# Values estimated by a neural network for possibly hypothetical materials (not first-principles results)

Within ML-r2SCANh, tetragonal MgZn2MoN4 (I-42m, #121) is found to have a high-frequency dielectric constant of 6.1.
monoclinic Lu12RuTa3O28 (C2, #5) was studied in ML-r2SCAN, where its high-frequency dielectric constant equals 4.7.
monoclinic CoTa3O9 (P2_1/m, #11) was studied in ML-HSE06, where its high-frequency dielectric constant equals 5.3.
rhombohedral BeZn3In2As2P4Se2 (R3m, #160) was studied in ML-r2SCANh, where its high-frequency dielectric constant equals 9.